Estimated by a model fitted to DFT

CuZn(110) coating on C54-structured TiSi2(010)
functional: ML-estimated r²SCAN+rVV10
remark: this method has passed no lab check, and failed one on pairs that react
interface separation energy: 2.63 J m⁻²